Machine-learning estimates, not calculations

ML-estimated HSE06 hybrid DFT predicts that As on N's site next to interstitial C in wurtzite GaN [P63mc] has a binding energy E$_b$ (positive means attraction) for E$_F$ at midgap of 0.37 eV.
ML-predicted r2SCAN meta-GGA gives $\mathrm{v_{Si}}$-mediated $\mathrm{Cr_{Si}}$ diffusion in 4H-carborundum (charge state +1) a migration barrier of 5.51 eV.
surrogate HSE06 hybrid DFT predicts that As on Hf's site next to interstitial Cu in HfO2 [Pca21] (remark: shallow levels aren't counted) has a (0/2-) defect level above the top of the valence band of 4.54 eV.
ML-estimated HSE06 hybrid DFT gives a complex of a tin-for-silicon substitution and a gallium-for-silicon substitution in alpha-quartz silicon(IV) oxide a binding energy E$_b$ (positive means attraction) for ($\mathrm{Ga_{Si}}$-$\mathrm{Sn_{Si}}$)$^{0}$ formed from $\mathrm{Ga_{Si}}^{0}$ + $\mathrm{Sn_{Si}}^{0}$ of 0.15 eV.